According to ML-r²SCAN+rVV10 with HSE06 band edges, a film of hexagonal PbI₂(0001) [4H polytype] on orthorhombic GeSe(100) has a valence offset (film less substrate) of -1.64 eV. At the ML-r²SCAN level, BaAg₂Si₃ (Cmcm, no. 63) shows a resistivity at 300 K of 40.7 μΩ cm. At the ML-r²SCAN level, ZrNbPtCu (F4̄3m, no. 216) shows a formation energy of -0.36 eV/atom. At the ML-r²SCAN level, BaNa₂TiO₄ (I222, no. 23) (remark: without LO-TO splitting) shows a highest zone-center phonon of 748 cm-1.